Formula, Symmetry, Method, Interband ε2 at 1 eV
Mn4OsRuTi4V3, "P4mm, No. 99", ML-r²SCAN, 36.4
BCuNiRh2, "P4/mmm, No. 123", ML-r²SCAN, 45.8
Li4Tl3Fe5CoPb, I4/mmm, ML-r²SCAN, 37.1
MoTi, "Fd-3m, No. 227", ML-r²SCAN, 32.7